Estimates from a network trained on simulations for possibly hypothetical materials:

Within ML-r2SCAN+rVV10, 1L-PtTe<sub>2</sub> in contact with Ru(0001) is found to have an unrelaxed W<sub>sep</sub> of 1.93 J/m². 1L-ZrNCl in contact with Ag(111) was studied in ML-r2SCAN+rVV10, where its unrelaxed W<sub>sep</sub> equals 0.42 J/m². 1L-WSi<sub>2</sub>N<sub>4</sub> in contact with MoSi<sub>2</sub>(110) was studied in ML-r2SCAN+rVV10, where its unrelaxed W<sub>sep</sub> equals 0.37 J/m². Within ML-r2SCAN+rVV10, 1L-ZrS<sub>2</sub> in contact with Pd(111) is found to have an unrelaxed W<sub>sep</sub> of 1.60 J/m². Within ML-r2SCAN+rVV10, 1L-ZrNCl in contact with Pt(100) is found to have an unrelaxed W<sub>sep</sub> of 0.44 J/m². 1L-SnO in contact with TaN(110) was studied in ML-r2SCAN+rVV10, where its unrelaxed W<sub>sep</sub> equals 1.92 J/m². Within ML-r2SCAN+rVV10, 1L-MoSe<sub>2</sub> in contact with Nb<sub>2</sub>CS<sub>2</sub> is found to have an unrelaxed W<sub>sep</sub> of 0.37 J/m². monolayer WS2 on CoSi2(111) was studied in ML-r2SCAN+rVV10, where its unrelaxed W<sub>sep</sub> equals 0.36 J/m².